Machine-learning estimates, not calculations

Q: What does ML-estimated r²SCAN+rVV10 give for Fm-3m GeTe(100) on F-43m NbFeSb(100)?
A: The W_sep is 2.12 J/m2.

Q: What does ML-estimated r²SCAN+rVV10 give for Immm V3B4(112) on Fm-3m InTe(100)?
A: The W_sep is 1.47 J/m2.

Task: estimate the ML-estimated r²SCAN+rVV10 result for a Pt(111) (Fm-3m)/SnS2(0001) (P-3m1) stack (remark: this method failed a lab check: work of separation).
Answer: W_sep 1.13 J/m2

Task: estimate the ML-estimated r²SCAN+rVV10 result for P6322 Ni3N(0001) on P63/mmc AlTi4N3(0001).
Answer: W_sep 6.13 J/m2

Task: estimate the ML-estimated r²SCAN+rVV10 result for a Rh(111) (Fm-3m)/ErSb(100) (Fm-3m) stack.
Answer: W_sep 2.87 J/m2

Q: What does ML-estimated r²SCAN+rVV10 give for the CuPd(110)–YPO4(100) interface (remark: this method failed a lab check: a work of adhesion's change between two substrates)?
A: The W_sep is 0.85 J/m2.

Q: What does ML-estimated r²SCAN+rVV10 give for Fm-3m Ca(110) on Fm-3m NbC(100)?
A: The W_sep is 1.33 J/m2.

Task: estimate the ML-estimated r²SCAN+rVV10 result for a Nb3B2(100) (P4/mbm)/IrSi(010) (Pnma) stack.
Answer: W_sep 4.63 J/m2

Task: estimate the ML-estimated r²SCAN+rVV10 result for a BaTiO3(210) (P4mm)/CdCl2(0001) (R-3m) stack.
Answer: W_sep 0.33 J/m2

Task: estimate the ML-estimated r²SCAN+rVV10 result for Im-3m Ir3Ge7(110) on F-43m TmNiSb(110) (remark: this method failed a lab check: work of separation).
Answer: W_sep 2.42 J/m2

Q: What does ML-estimated r²SCAN+rVV10 give for Pa-3 RuSe2(100) on Pnma LaInO3(100)?
A: The W_sep is 0.8 J/m2.

Q: What does ML-estimated r²SCAN+rVV10 give for an YGa2(10-11) (P6/mmm)/IrGe(011) (Pnma) stack?
A: The W_sep is 2.49 J/m2.